# A fitted model's guesses (not calculations)

Al2Co4Ag5Te4Se2 [C2/m, #12] | ML-r2SCAN meta-GGA | reflectance R(λ_dip): 34 %
Sc2Mn2Nb4Ru4C5 [P4/mmm] | ML-r2SCAN meta-GGA | reflectance R(λ_dip): 49 %
Nb12Ga3Sn5P3C7 [Pmmm, #47] | ML-r2SCAN meta-GGA | reflectance R(λ_dip): 47 %
Al4Zn8Ni9Au3 [P4/mmm] | ML-r2SCAN meta-GGA | reflectance R(λ_dip): 42 %
Ag6Rh5Ga [Cmmm] | ML-r2SCAN meta-GGA | reflectance R(λ_dip): 55 %
Yb7Mn12Si8 [Pnma, #62] | ML-r2SCAN meta-GGA | reflectance R(λ_dip): 44 %
Sc3RuNi2Sr3 [P-62m, #189] | ML-r2SCAN meta-GGA | reflectance R(λ_dip): 47 %
Sr6Mg33In6Ni6Sn2 [C2/m, #12] | ML-r2SCAN meta-GGA | reflectance R(λ_dip): 65 %